Machine-learning estimates, not calculations

| Compound | Method | Remark | W_sep [J m-2] |
|---|---|---|---|
| fcc Au (100)/monoclinic NdSe2 (100) junction | surrogate r2SCAN+rVV10 | this method failed a lab check: work of separation | 1.1 |
| Re (0001) in contact with MoO3 (100) | surrogate r2SCAN+rVV10 | this method failed a lab check: a work of adhesion's change between two substrates | 1.33 |
| Fm-3m NbC(100) on Pm-3m TmIn3(100) | surrogate r2SCAN+rVV10 | - | 2.21 |
| Pm-3m HfIr3(100) on Pm-3m TbMg(100) | surrogate r2SCAN+rVV10 | - | 4.93 |